Neural-network predictions.

With ML-DFT (r2SCAN), we obtain for the barium magnesium tungsten oxide BaMgW2O8 (space group P-421c, No. 114) a bulk modulus K of 47.3 GPa.
With ML-DFT (r2SCAN), we obtain for KCaSbW2O10 (space group P-1, No. 2) a ΔE_f of -2.36 eV per atom.
With ML-r2SCAN+U, we obtain for Sc2MnAg2Te2O12 (space group P-1) an effective mass of a hole (m*_h) of 9.2 m_0.
Calculations on a (001)-oriented surface of iron manganese gallium oxide FeMnGaO5 (space group Pbam, No. 55) (from the bulk band edges) with ML-hybrid DFT (HSE06) yield an ionization energy of 7.53 eV.
Calculations on Ho4Zr3O12 (space group Fd-3m) with ML-HSE06, on the structure from r2SCAN+rVV10 yield an ε_∞ (HSE06) of 4.08.
With ML-DFT (r2SCAN), we obtain for the (010) surface of LiLu(CO3)2 (space group C2/c) an ionization energy of 7.18 eV.
With ML-r2SCAN+rVV10 with HSE06 band edges, we obtain for monolayer antimonene on Pb(110) (remark: this method failed a lab check) a φ_Bn of 0.64 eV.
With ML-hybrid DFT (HSE06), we obtain for the strontium scandium aluminum antimonide Sr7Sc14AlSb15 (space group Fddd, No. 70) a predicted bandgap of 0.00 eV.
Calculations on a neutral P vacancy in NbTeP (space group P21/m) (P-rich) with ML-r2SCAN+rVV10 yield an E_f of 1.74 eV.
Calculations on the cesium scandium cadmium selenide CsScCdSe3 (space group Cmcm, No. 63) with ML-hybrid DFT (HSE06) yield an electronic contribution to the dielectric constant of 5.47.
With ML-DFT (r2SCAN), we obtain for a (10-10)-oriented surface of silver chromium tantalum sulfide Ag2Cr3TaS8 (space group R-3m, No. 166) (from the bulk band edges) an ionization energy of 5.61 eV.
With ML-DFT (r2SCAN), we obtain for the (211) surface of W2CrH2 (space group I4/mmm) a hydrogen adsorption energy calculated with the r²SCAN functional of -0.76 eV.
Calculations on a (010)-oriented surface of NaZnPS4 (space group Pna21, No. 33) with ML-DFT (r2SCAN) yield a γ_surf of 0.23 J m-2.
With ML-DFT (r2SCAN), we obtain for RbTaSnMoF9 (space group R-3m, No. 166) a rigidity modulus of 11.9 GPa.
With ML-r2SCAN+rVV10, we obtain for the Sc-Bi compound Sc3Bi2 (space group Pnma, No. 62) a predicted bandgap of 0.00 eV.
Calculations on the magnesium platinum iridium silicide Mg2PtIr3Si4 (space group P-4m2, No. 115) with ML-DFT (r2SCAN) yield a predicted bandgap of 0.00 eV.
Calculations on amorphous Si17Sb4Te47S32 with ML-hybrid DFT (HSE06) (remark: a learned potential made the glass) yield a predicted E_g excluding tail states of 1.78 eV.
With ML-DFT (r2SCAN), we obtain for amorphous SiO2/HfO2 with an oxide layer of 75% Sr and 25% Ce (remark: a learned potential made the glass; this method failed a lab check; the HfO2 is largely crystalline) a Vth change of -0.912 V.
With ML-DFT (r2SCAN), we obtain for La3SmSiSb2O13 (space group P422, No. 89) an electronic contribution to the dielectric constant of 3.91.
Calculations on V2OBr4 (space group P21/m, No. 11) with ML-r2SCAN+U+rVV10 yield a predicted bandgap of 1.07 eV.
Calculations on the Ba-Y-Ni compound BaYNi (space group Cmcm, No. 63) with ML-hybrid DFT (HSE06) yield a predicted bandgap of 0.00 eV.
Calculations on Ga and Ir on each other's sites in IrGa (space group Pnma) (charge: 0) with ML-DFT (r2SCAN) yield a ΔE for site exchange of a nearby atom pair of 1.97 eV.
Calculations on the (103) surface of CuBe2BS4 (space group I-4) (from the bulk band edges) with ML-hybrid DFT (HSE06) yield an ionization energy of 6.42 eV.
With ML-r2SCAN+rVV10, we obtain for (HfO2)0.742(TiO2)0.227(Lu2O3)0.031 glass (remark: a learned potential made the glass) a Young's modulus (Y) of 143 GPa.